Values estimated by a neural network for known or invented materials:

ML-r2SCAN+rVV10 run on interface between gold(001) and anti-rutile-type dititanium nitride (111) (remark: this method failed a lab check) finished: work of separation = 2.93 J/m²
ML-r2SCAN meta-GGA run on CrMnFe14 (P4/mmm) finished: plasma frequency = 4.09 eV
an ML model of the study of a defect (r2SCAN, against HSE06's band edges) run on SiN2 (Pa-3), Sb dopant on a Si site (remark: further charges may be stable) finished: defect's formation energy in mid-gap, under the growth that favours it = 4.51 eV
ML-r2SCAN meta-GGA run on Fe2Pd13 (P-1), neutral Pd vacancy, Pd-rich finished: formation energy = 1.14 eV
ML-r2SCAN+rVV10 run on C16H18CdN12O2S2 (P-1) finished: mean electron effective mass = 8.4 m_e
ML-r2SCAN+rVV10 run on Ca(111) on Sc2Si2O7(110) (thortveitite structure) (remark: this method failed a lab check) finished: work of separation = 1.07 J/m²
ML-r2SCAN+rVV10 run on BaZn2Bi2 (Pnma) finished: formation energy = -0.50 eV/atom
ML-r2SCAN+rVV10 run on (11-20) MnScAlSe4 surface (P3m1) finished: surface energy = 0.70 J/m2
ML-r2SCAN+rVV10 run on melt-quenched amorphous PbO-BaO-SiO2 (molar ratio 57:37:6) (remark: a learned potential made the glass) finished: Young's modulus = 31.6 GPa
ML-r2SCAN+rVV10 run on (01-15) ScHfCS surface (P-3m1) finished: work function = 3.46 eV
ML-r2SCAN meta-GGA run on CoNi3Si8P12 (P1) finished: shear modulus = 70 GPa
ML-r2SCAN meta-GGA run on Hg in Al at 450 K finished: free energy of segregation to grain boundaries = -0.45 eV
ML-r2SCAN meta-GGA run on GdBiO4 (C2/c) finished: electronic permittivity by r2SCAN = 5.51
ML-HSE06 hybrid DFT run on CaPdGeSi (Cmcm) finished: predicted band gap = 0.00 eV
ML-HSE06 hybrid DFT run on KNa2BO3 (Pmmn), Cl dopant on an O site (remark: further charges may be stable) finished: transition level above valence band (+1/0) = 3.92 eV
ML-r2SCAN+rVV10 run on LiH4IO6·H2O (P-1) finished: mean electron effective mass = 0.79 m_e